Estimates, from a fitted model

For each compound: ML-estimated band gap [eV]; ML-estimated heat conductivity [W/(m K)]; ML-estimated bulk modulus B [GPa]; ML-estimated shear modulus [GPa]; ML-estimated dielectric constant ε_∞
Cs1 Eu1 P1 Se4 | 1.96 0.83 17.9 9.2 4.90
Sn0.5Cd0.5I2 | 2.50 0.394 18.1 8.6 6.5
Rb0.8K0.2BS3 | 3.10 1.06 16.8 8.9 3.77
Li0.4Na0.6F | 11.49 7.3 54 34.7 1.80
Al2 Ba6 Se11 Sn1 | 2.17 0.61 35.2 18.4 5.3
Ba1 Se11 Ta2 V2 | 0.38 0.77 35.9 16.5 10.6
Y(AlS2)3 | 3.17 1.71 54 28.6 5.5
Cu1 Ge1 Se4 Sm1 | 1.52 0.96 45.0 22.7 8.3
F1 Na3 O4 W1 | 5.07 1.84 43.2 23.8 2.46
B4 Cs2 Hg1 S8 | 2.87 0.95 15.5 8.2 4.02
Rb0.17Cs0.83CaI3 | 5.05 0.50 12.3 6.4 3.24
Zn0.87Cd0.13Te | 2.16 3.91 48.7 21.7 7.2
Ba3 Cr1 In1 O6 | 2.24 1.58 112 52 4.18
GaAgSnTe4 [I-4] | 0.83 0.99 27.4 16.0 10.4
Cr2 Ge9 La3 N17 | 2.29 5.4 154 78 5.8
PrTl0.8B2.2O6 | 3.55 2.77 128 46.0 3.55
As4 Ge1 Si1 Zn2 | 1.48 7.5 74 42.8 11.2
Ca1 N1 Na1 | 1.78 4.65 66 37.0 4.71
Cd0.04In0.96Te0.06As0.94 | 0.56 6.6 58 26.4 11.9
Cd3 Ge2 K2 S8 | 2.91 1.04 26.8 13.5 4.63
O9 P1 Rb1 S2 | 7.56 1.68 23.7 15.7 2.36
Cs2Sn0.91In0.31I5.69 | 1.17 0.309 11.2 5.4 5.2
Ag1 Bi1 Br2 I4 Rb2 | 1.99 0.294 19.4 7.8 5.2
LiFe2LaO5 | 2.17 4.50 141 68 5.3